Crystal; Method; Remark; Work of separation [J/m²]
CuPd(110)/CaO(001) interface; ML-r²SCAN+rVV10; this method failed a lab check; 1.11
Au(111)/SrF2(111) interface; ML-r²SCAN+rVV10; this method failed a lab check; 0.43
AgMg(110)/KCl(110) interface; ML-r²SCAN+rVV10; this method failed a lab check; 0.37
Pd(001) on TaN-ended TaN(0001) (ε-TaN structure); ML-r²SCAN+rVV10; this method failed a lab check; 2.70
Al(111)/TiC(110) interface; ML-r²SCAN+rVV10; this method failed a lab check; 3.90
Zr(0001) on B-ended ReB2(0001) (rhenium diboride structure); ML-r²SCAN+rVV10; this method failed a lab check; 5.04
V(110) on C-ended Ti3AlC(111) (antiperovskite structure); ML-r²SCAN+rVV10; this method failed a lab check; 5.59
Os(0001)/Nb2O5(111) interface; ML-r²SCAN+rVV10; this method failed a lab check; 1.43
Al(111) on HfC(110) (rock salt structure); ML-r²SCAN+rVV10; this method failed a lab check; 3.82
Co(0001) on Si-ended Ti3SiC2(0001) (312 MAX structure); ML-r²SCAN+rVV10; this method failed a lab check; 4.15
Ru(0001)/IrO2(110) interface; ML-r²SCAN+rVV10; this method failed a lab check; 2.96
Ir(111)/LiTaO3(11−20) interface; ML-r²SCAN+rVV10; this method failed a lab check; 1.57
Cd(0001)/Hf-terminated SrHfO3(101) interface; ML-r²SCAN+rVV10; this method failed a lab check; 0.73
V(110)/rutile-structured GeO2(101) interface; ML-r²SCAN+rVV10; this method failed a lab check; 4.56
Al(001)/Al-terminated Ti2AlC(0001) interface; ML-r²SCAN+rVV10; this method failed a lab check; 2.20
Pt(001)/CoSi2(111) interface; ML-r²SCAN+rVV10; this method failed a lab check; 4.64
W(110)/MoSi2(110) interface; ML-r²SCAN+rVV10; this method failed a lab check; 5.12
Ag(111)/VSi2(0001) interface; ML-r²SCAN+rVV10; this method failed a lab check; 2.12
CuAu(101) on YOF(0001) (rhombohedral oxyfluoride structure); ML-r²SCAN+rVV10; this method failed a lab check; 0.46
Pt(001)/B-terminated Mo2B(001) interface; ML-r²SCAN+rVV10; this method failed a lab check; 4.87
Al3Sc(111)/YOF(0001) interface; ML-r²SCAN+rVV10; this method failed a lab check; 0.43
Zn(0001) on BaO-ended BaZrO3(001) (cubic perovskite structure); ML-r²SCAN+rVV10; this method failed a lab check; 0.77
Sn(100)/VSi-terminated V3Si(001) interface; ML-r²SCAN+rVV10; this method failed a lab check; 2.53
Rh(111)/ThO2(110) interface; ML-r²SCAN+rVV10; this method failed a lab check; 1.31